Calculated results with some random noise added

Q: What does approximate DFT-HSE06 give for an aluminum substitutional on zinc paired with an aluminum substitutional on zinc in sphalerite ZnSe (remark: at or just beyond a band edge in HSE06)?
A: The transition level above valence band (+2/0) is 2.04 eV.

Q: What does approximate DFT-HSE06 give for substitutional sulfur paired with substitutional silicon in diamond (C)?
A: The transition level above valence band (+1/0) is 3.5 eV.

Task: estimate the approximate DFT-HSE06 result for an aluminum substitutional on titanium paired with an yttrium substitutional on titanium in anatase TiO₂ (I4₁/amd).
Answer: transition level above valence band (0/-2) 1.19 eV

Task: estimate the approximate DFT-HSE06 result for a calcium substitutional on aluminum paired with a calcium substitutional on aluminum in wurtzite AlN (P6₃mc).
Answer: transition level above valence band (0/-1) 0.98 eV

Task: estimate the approximate DFT-HSE06 result for a lutetium substitutional on hafnium paired with a zirconium substitutional on hafnium in monoclinic HfO₂ (P2₁/c).
Answer: transition level above valence band (+1/0) 0.79 eV

Task: estimate the approximate DFT-HSE06 result for a carbon substitutional on arsenic paired with an arsenic vacancy in cubic BAs (F4̄3m) (remark: C_As–v_As(0) can rearrange into a lower defect; at or just beyond a band edge in HSE06).
Answer: transition level above valence band (+1/0) -0.5 eV

Q: What does approximate DFT-HSE06 give for a carbon substitutional on aluminum paired with a magnesium substitutional on aluminum in alpha-Al₂O₃ (R3̄c)?
A: The transition level above valence band (+1/0) is 0.84 eV.

Task: estimate the approximate DFT-HSE06 result for a beryllium substitutional on gallium paired with a gallium vacancy in zinc-blende GaAs (F4̄3m) (remark: Be_Ga–v_Ga(0) can rearrange into a lower defect; the host may rearrange around Be_Ga–v_Ga(0); Be_Ga–v_Ga can rearrange into a lower defect).
Answer: transition level above valence band (0/-1) -0.24 eV

Task: estimate the approximate DFT-HSE06 result for N on O's site next to N on O's site in HfZrO4 (Pc) (an ordered alloy) (remark: N_O–N_O(+4) may not be converged).
Answer: transition level above valence band (+4/+3) 1.96 eV

Task: estimate the approximate DFT-HSE06 result for a carbon substitutional on boron paired with a carbon substitutional on nitrogen in c-BN.
Answer: transition level above valence band (+1/0) 0.32 eV

Task: estimate the approximate DFT-HSE06 result for a bromine substitutional on tellurium paired with a cadmium vacancy in zinc-blende CdTe (F4̄3m).
Answer: transition level above valence band (+1/-1) 0.01 eV

Task: estimate the approximate DFT-HSE06 result for oxygen on the nitrogen site in Si₂N₂O (Cmc2₁) (remark: some electrons of O_N(-3) may be the host's own).
Answer: transition level above valence band (-1/-3) 6.51 eV

Task: estimate the approximate DFT-HSE06 result for substitutional aluminum paired with substitutional platinum in diamond cubic Si.
Answer: transition level above valence band (0/-1) 0.47 eV

Q: What does approximate DFT-HSE06 give for Nb on W's site next to a vacancy of W in 2H-WSe2 (P63/mmc) (remark: at or just beyond a band edge in HSE06)?
A: The transition level above valence band (+1/0) is -0.64 eV.

Q: What does approximate DFT-HSE06 give for a nitrogen substitutional on oxygen paired with a silicon substitutional on indium in cubic In₂O₃?
A: The transition level above valence band (+4/+3) is 1.65 eV.

Q: What does approximate DFT-HSE06 give for a boron substitutional on germanium paired with a boron substitutional on silicon in zinc-blende Si₀.₅Ge₀.₅ (ordered arrangement of the alloy atoms) (remark: at or just beyond a band edge in HSE06)?
A: The transition level above valence band (0/-2) is -0.35 eV.

Task: estimate the approximate DFT-HSE06 result for a gallium substitutional on zirconium paired with a magnesium substitutional on zirconium in monoclinic ZrO₂ (P2₁/c) (remark: the host may rearrange around Ga_Zr–Mg_Zr(0); the host may rearrange around Ga_Zr–Mg_Zr(-1)).
Answer: transition level above valence band (0/-1) 0.89 eV

Q: What does approximate DFT-HSE06 give for a hafnium substitutional on germanium paired with an yttrium substitutional on germanium in alpha-quartz GeO₂ (remark: Hf_Ge–Y_Ge(0) is lower with its parts further apart; the host may rearrange around Hf_Ge–Y_Ge(+1); a lower state of Hf_Ge–Y_Ge(+1) may be missing)?
A: The transition level above valence band (+1/0) is 1.51 eV.

Task: estimate the approximate DFT-HSE06 result for a silver substitutional on zinc paired with a nitrogen substitutional on oxygen in wurtzite ZnO (remark: at or just beyond a band edge in HSE06).
Answer: transition level above valence band (-1/-2) 2.87 eV

Q: What does approximate DFT-HSE06 give for a beryllium substitutional on silicon in 4H-SiC?
A: The transition level above valence band (-1/-2) is 0.83 eV.

Q: What does approximate DFT-HSE06 give for a zinc substitutional on tin paired with a zinc substitutional on tin in rutile SnO₂ (P4₂/mnm) (remark: the host may rearrange around Zn_Sn–Zn_Sn(+2); the host may rearrange around Zn_Sn–Zn_Sn(0))?
A: The transition level above valence band (+2/0) is 0.11 eV.

Task: estimate the approximate DFT-HSE06 result for a fluorine substitutional on nitrogen paired with a manganese substitutional on gallium in wurtzite GaN.
Answer: transition level above valence band (+2/+1) 1.17 eV

Task: estimate the approximate DFT-HSE06 result for a chlorine substitutional on oxygen paired with a zinc substitutional on copper in cuprite Cu₂O (remark: the host may rearrange around Cl_O–Zn_Cu(-1); the host may rearrange around Cl_O–Zn_Cu(-2)).
Answer: transition level above valence band (-1/-2) 2.18 eV

Q: What does approximate DFT-HSE06 give for a boron substitutional on silicon paired with a hafnium substitutional on silicon in β-Si₃N₄ (P6₃/m) (remark: some electrons of B_Si–Hf_Si(-2) may be the host's own; some electrons of B_Si–Hf_Si(-3) may be the host's own)?
A: The transition level above valence band (-2/-3) is 5.29 eV.